Estimates, from a fitted model

# ML-estimated band gap E_g [eV]
K₂CdGe₂O₆: 4.02
Bi₂Br₄O₁₃: 3.87
Li0.98Mn0.37Ni0.63O2 (Pmmn): 1.63
Cu₄Er₄Cs₂S₉: 2.08
ordered Rb₁.₅K₀.₅MoO₄: 4.76
CuGaClSe4: 1.52
Ba₀.₃Ca₀.₇MnAsF (P4/nmm): 1.29
CuLaBeSe₃: 1.94
In₃GeSe₂: 0.79
W₂Sr₂S₂O₁₁: 3.85
FeInDy₃S₇: 1.30
H₂Se₀.₃S₀.₇: 4.16
Mg0.85Cd0.15Ga2S4: 3.56
Cd2InBiPbO7: 2.17
RbAl₀.₉₈Rh₀.₀₂SiO₄: 5.77
Y₂Si₂Ge₄Se₇S₈: 2.36